formula  symmetry  functional  result
RaPdRuO6  P312  ML-r2SCAN meta-GGA  resistivity × MFP along the best axis 77 ×10⁻¹⁶ Ω m²
monoclinic C8H7O2ZnTe  #14  ML-r²SCAN+rVV10  cohesive energy E_c including the spin-orbit interaction 4.84 eV per atom
tetragonal SnFe3Nb2MnGe2  #119  ML-r2SCAN meta-GGA  first (lowest) plasmon energy 19.4 eV
monoclinic HfLi2O3  #15  ML-r2SCAN meta-GGA  band-gap shift per unit pressure -16 meV/GPa